Machine-learning estimates, not calculations

| formula | method | remark | result |
|---|---|---|---|
| tetragonal ZrSiSe(001) grown on cubic PdCu3(100) | ML-estimated r2SCAN+rVV10 | - | interface separation energy 1.46 J/m^2 |
| Fm-3m NaH(100) on C2/m HgCdO2(11-1) | ML-estimated r2SCAN+rVV10 | - | interface separation energy 0.85 J/m^2 |
| Pm-3m Ti3InN(100) on P42/nmc ZrO2(001) | ML-estimated r2SCAN+rVV10 | this method failed a lab check: work of separation | interface separation energy 2.04 J/m^2 |
| In(101)/baryte-structured BaSO4(100) stack | ML-estimated r2SCAN+rVV10 | this method failed a lab check: a work of adhesion's change between two substrates | work of interfacial separation per unit area 0.4 J/m^2 |
| B27-TiB(101) grown on orthorhombic InS(010) | ML-estimated r2SCAN+rVV10 | this method failed a lab check: work of separation | interface separation energy 3.72 J/m^2 |
| tetragonal Nb3B2(100) grown on trigonal SrMg2Sb2(10-11) | ML-estimated r2SCAN+rVV10 | this method failed a lab check: work of separation | interface separation energy 1.67 J/m^2 |
| fcc Au(110) grown on orthorhombic IrSi(011) | ML-estimated r2SCAN+rVV10 | - | interface separation energy 2.34 J/m^2 |
| fcc Pb(111) grown on hexagonal MoSe2(0001) | ML-estimated r2SCAN+rVV10 | this method failed a lab check: work of separation | interface separation energy 0.47 J/m^2 |
| tetragonal AlGaAs2(112) [zincblende (110)] grown on perovskite NdRhO3(001) | ML-estimated r2SCAN+rVV10 | - | interface separation energy 2.09 J/m^2 |
| orthorhombic PtGe(001) grown on rhombohedral CdCN2(11-20) | ML-estimated r2SCAN+rVV10 | this method failed a lab check: work of separation | interface separation energy 1.07 J/m^2 |
| hexagonal Ni3N(10-11) grown on hexagonal Mg(10-11) | ML-estimated r2SCAN+rVV10 | - | interface separation energy 3.2 J/m^2 |
| 1T'-MoTe2(001) grown on rhombohedral MoB2(01-12) | ML-estimated r2SCAN+rVV10 | - | interface separation energy 1.27 J/m^2 |
| hexagonal MoC(10-10) grown on L12 NbRh3(110) | ML-estimated r2SCAN+rVV10 | - | interface separation energy 4.97 J/m^2 |
| rhombohedral NiTiO3(10-11) grown on orthorhombic GeF2(101) | ML-estimated r2SCAN+rVV10 | - | interface separation energy 1.52 J/m^2 |
| monoclinic Co2Al9(101) grown on orthorhombic CuSbS2(001) | ML-estimated r2SCAN+rVV10 | this method failed a lab check: work of separation | interface separation energy 1.66 J/m^2 |
| body-centered tetragonal In(001) grown on orthorhombic PtSi(100) | ML-estimated r2SCAN+rVV10 | - | interface separation energy 2.09 J/m^2 |
| B27-TiB(001) grown on orthorhombic CaAg(001) | ML-estimated r2SCAN+rVV10 | - | interface separation energy 2.32 J/m^2 |
| CsCl-type TmTl(100) grown on cubic Cs2SnCl6(100) | ML-estimated r2SCAN+rVV10 | this method failed a lab check: work of separation | interface separation energy 1.26 J/m^2 |
| Fd-3m LuIr2(100) on P-3m1 La2O3(01-11) | ML-estimated r2SCAN+rVV10 | this method failed a lab check: work of separation | interface separation energy 1.51 J/m^2 |
| B2 TiRe(111) grown on rhombohedral AgScO2(01-12) | ML-estimated r2SCAN+rVV10 | this method failed a lab check: work of separation | interface separation energy 2.39 J/m^2 |
| orthorhombic HfSi2(001) grown on cubic Ho2O3(110) | ML-estimated r2SCAN+rVV10 | this method failed a lab check: work of separation | interface separation energy 1.7 J/m^2 |
| P63/mmc Cd(0001) on P-3c1 Mg4Ta2O9(0001) | ML-estimated r2SCAN+rVV10 | this method failed a lab check: work of separation | interface separation energy 0.57 J/m^2 |
| cubic HfC(100) grown on hexagonal Nb3Te4(10-10) | ML-estimated r2SCAN+rVV10 | - | interface separation energy 1.35 J/m^2 |
| hexagonal Hf5Al3N(10-10) grown on orthorhombic Ti3B4(001) | ML-estimated r2SCAN+rVV10 | - | interface separation energy 3.12 J/m^2 |
| cubic CdF2(110) grown on cubic NaCl(100) | ML-estimated r2SCAN+rVV10 | - | interface separation energy 0.42 J/m^2 |
| Cu(111)/aluminium diboride-structured YB2(10−11) stack | ML-estimated r2SCAN+rVV10 | this method has passed no lab check, and failed one on pairs that react | work of interfacial separation per unit area 2.78 J/m^2 |
| hexagonal Sc5Ge3(10-10) grown on fcc Co(110) | ML-estimated r2SCAN+rVV10 | - | interface separation energy 3.57 J/m^2 |
| V(110)/ζ-Fe2N-structured Mo2C(101) stack | ML-estimated r2SCAN+rVV10 | this method has passed no lab check, and failed one on pairs that react | work of interfacial separation per unit area 5.13 J/m^2 |
| P4/mbm Nb3Si2(100) on I4/mcm Nb5Si3(110) | ML-estimated r2SCAN+rVV10 | - | interface separation energy 4.16 J/m^2 |
| cubic MgPd(110) grown on cubic TmAu(110) | ML-estimated r2SCAN+rVV10 | - | interface separation energy 2.32 J/m^2 |
| AlB2-type YSi2(11-20) grown on hcp Er(0001) | ML-estimated r2SCAN+rVV10 | - | interface separation energy 2.58 J/m^2 |
| tetragonal MnAl(001) grown on orthorhombic ScAlN2(100) [wurtzite (11-20)] | ML-estimated r2SCAN+rVV10 | this method failed a lab check: work of separation | interface separation energy 2.37 J/m^2 |